Estimates, from a fitted model

For each compound: ML-estimated highest phonon frequency [cm⁻¹]; ML-estimated formation enthalpy [eV/atom]; ML-estimated incompressibility [GPa]; ML-estimated Debye characteristic temperature [K]
hexagonal Nd<sub>3</sub>Ni<sub>0.95</sub>Co<sub>0.05</sub>GaSe<sub>7</sub> [P6<sub>3</sub>]: 270 -1.6 58 240
Cs2PdI4: 190 -1.1 9 91
Sn<sub>0.83</sub>V<sub>0.1535</sub>Tb<sub>0.0015</sub>Se<sub>2</sub>: 270 -0.44 31 180
CaNiF4: 510 -3.2 90 460
Pt3DyCa6Br21: 250 -1.7 19 140
F5LaMnO: 740 -3.4 77 340
Zn<sub>2</sub>Pt<sub>3</sub>O<sub>5</sub>: 660 -0.9 210 330
ordered Mg<sub>0.75</sub>Zn<sub>0.25</sub>Te: 270 -0.9 41 200
AgSb<sub>2</sub>W: 210 0.06 100 220
ZnH<sub>2</sub>: 1800 0.04 23 330
Cs<sub>2</sub>SnF<sub>6</sub>: 560 -3.0 18 170
In<sub>0.25</sub>Ga<sub>0.75</sub>As: 260 -0.37 69 310
YTeBr: 200 -1.8 24 180
KBaSiO<sub>3</sub>F: 1000 -3.2 60 350
Sr<sub>3.35</sub>Tb<sub>0.65</sub>Ga<sub>3</sub>: 170 -0.43 31 210
Sr<sub>4</sub>Ca<sub>3</sub>Ti<sub>4</sub>O<sub>15</sub>: 730 -3.4 140 550
YbO3: 900 -2.3 110 350
CoCd: 230 0.12 100 270
Rb<sub>4</sub>Sn<sub>3</sub>Te<sub>2</sub>N<sub>8</sub>: 850 -0.07 44 240
monoclinic VCl<sub>5</sub> [C2/m]: 520 -1.1 10 170
W<sub>0.8</sub>Ir<sub>0.2</sub>O<sub>3</sub>: 1000 -1.9 80 330
NaN: 1300 -0.09 32 390
Yb<sub>0.7</sub>Eu<sub>0.3</sub>SbO<sub>4</sub>: 790 -2.7 150 430
Si<sub>3</sub>RhCo: 420 -0.50 170 480